| compound | symmetry | functional | bulk resistivity at room temperature [μΩ cm] |
|---|---|---|---|
| intermetallic MnCoZn | I4mm, No. 107 | ML-PBEsol with spin–orbit coupling | 12.2 |
| rhodium boride (RhB2) | I41/amd, No. 141 | ML-r²SCAN | 19.6 |
| Zr6Nb9FeW2 | P-3m1 | ML-r²SCAN | 69 |
| platinum telluride (Pt3Te7) | P-3, No. 147 | ML-PBEsol | 36.6 |
| MgSc6NbN5 | P1 | ML-r²SCAN | 45.1 |
| intermetallic NpNiIr | Imma, No. 74 | ML-PBEsol | 64 |
| nickel zirconium germanide (Ni2ZrGe) | Fm-3m, No. 225 | ML-PBEsol with spin–orbit coupling | 91 |
| TbSiGe | Cmcm, No. 63 | ML-r²SCAN | 19.6 |
| ScCr2Fe3B8 | P6/mmm | ML-r²SCAN | 42.5 |
| niobium vanadium silicide (NbV2Si) | P42/mmc, No. 131 | ML-r²SCAN | 102 |
| intermetallic MoTc6Co | P-6m2, No. 187 | ML-r²SCAN | 32.4 |
| ordered Ta0.25Nb0.75As | P4/m, No. 83 | ML-PBEsol with spin–orbit coupling | 41.7 |